At the ML-r2SCAN level, CuSr(SeO4)2 in P21/c (at 300 K) shows a polycrystalline lattice thermal conductivity (100 nm grain size) of 1.29 W/m-K.

According to ML-r2SCAN+rVV10, AlCu10Sn12Sb3 in P2/m has a DOS(E_F) (with SOC) of 0.359 per eV per atom.

According to ML-r2SCAN+rVV10, the MgTiO3 (01-12)/InS (010) interface, fit 2 has an interface dipole potential step ΔV of -1.89 eV.

According to ML-r2SCAN+rVV10 and r2SCAN, ZnBr2 in Ibam has a maximum IR mode intensity of 125 km/mol.